Surrogate-model predictions

| Compound | Functional | Remark | W_sep [J/m2] |
|---|---|---|---|
| film of Pd (111) on ZrTe5 (010) | ML-estimated r2SCAN+rVV10 | - | 1.45 |
| Pnma Ir3Si4(100) on P21/c MoO2(100) | ML-estimated r2SCAN+rVV10 | - | 2.13 |
| film of TiGe2 (111) on LiRhO2 (10-14) | ML-estimated r2SCAN+rVV10 | this method failed a lab check: work of separation | 1.67 |
| CoAl (110) coating on rhombohedral perovskite-type LaAlO3 (10−14) | ML-estimated r2SCAN+rVV10 | this method failed a lab check: a work of adhesion's change between two substrates | 1.36 |
| Fm-3m Au(100) on Fd-3m ScNi2(100) | ML-estimated r2SCAN+rVV10 | - | 3.71 |
| I-42d CuGaSe2(101) on P63/mmc InGaO3(11-20) | ML-estimated r2SCAN+rVV10 | - | 1.07 |
| P-3m1 PtSe2(0001) on Fm-3m Pt(100) | ML-estimated r2SCAN+rVV10 | - | 1.85 |
| Ag (111) coating on K-ended cubic perovskite-type KMgF3 (001) | ML-estimated r2SCAN+rVV10 | this method failed a lab check: a work of adhesion's change between two substrates | 0.28 |
| film of bcc W (110) on RbAu (100) | ML-estimated r2SCAN+rVV10 | this method failed a lab check: work of separation | 1.63 |
| film of Ti3AlN (110) on Ag2F (01-11) | ML-estimated r2SCAN+rVV10 | - | 3.68 |
| P4/mbm V3B2(110) on R-3m KDyS2(10-14) | ML-estimated r2SCAN+rVV10 | this method failed a lab check: work of separation | 1.98 |
| film of V3Ge (110) on NaCl (100) | ML-estimated r2SCAN+rVV10 | this method failed a lab check: work of separation | 0.84 |